Estimates, from a fitted model

Columns: ML-estimated ionisation potential [eV]; ML-estimated compression modulus [GPa]; ML-estimated total thermal conductivity [W m⁻¹ K⁻¹]
Sr$_4$Li$_6$C$_2$N$_5$Cl$_7$ = 6.5 37 1.58
ZrNiO$_3$ = 6.6 190 6.0
SiH$_6$CNCl$_3$ = 7.7 9 1.30
Y$_2$Se$_3$ = 5.8 55 2.59
K3Ca3Al2Cl3F12 = 8.3 52 1.88
Sr$_2$LiCN$_2$Cl$_3$ = 6.7 37 1.31
CH6SnAsCl3 = 6.6 11 0.98